| Formula | Space group | System | Method | Remark | Result |
|---|---|---|---|---|---|
| In0.25Ga0.75As/In0.25Al0.75P on Al0.0625Ga0.9375P(001) | - | - | ML-HSE06 with spin–orbit coupling | this method failed a lab check | CBO (In₀.₂₅Al₀.₇₅P relative to In₀.₂₅Ga₀.₇₅As) -0.11 eV |
| La3Al2Sn2 | Immm | Al and Sn on each other's sites, charge: 0 | ML-DFT (r2SCAN) | - | E_f (close antisite pair) 0.39 eV |
| Li(110) on a LaScO₃(100) substrate | - | - | ML-r2SCAN+rVV10 | this method failed a lab check | work of separation W_sep 1.22 J m⁻² |
| MgCo2O4 | Pnma | (410) surface | ML-DFT (r2SCAN) | - | ionisation energy 5.15 eV |
| Fr₆H₅F | C2/m | - | ML-hybrid DFT (HSE06) | - | predicted VBM–CBM gap 3.05 eV |
| NaYS₂(0001) grown on MoSe₂(0001) | - | - | ML-r2SCAN+rVV10 with HSE06 band edges | - | VBO (NaYS₂ relative to MoSe₂) 0.64 eV |
| Ca₅Pb₃Hf₈O₂₄ | R3 | - | ML-DFT (r2SCAN) | - | K_0 147 GPa |
| ScTi₄N₅(001) surface | P4mm | - | ML-r2SCAN+rVV10 | - | workfunction 2.40 eV |